Estimated by a model fitted to DFT

{"compound": "zinc-blende GaAs", "system": "complex of one F atom in place of a host As atom and an extra O atom between lattice sites at nearest-neighbour separation", "method": "ML-HSE06", "binding energy (positive if they attract) (between neutral defects) [eV]": 0.98}